Output of a DFT surrogate for known or invented materials.

When CsAu2Te3 in P-3m1 is calculated with ML-r2SCAN+rVV10 shifted to the HSE06 gap, the index of refraction n for 589 nm light is 3.57.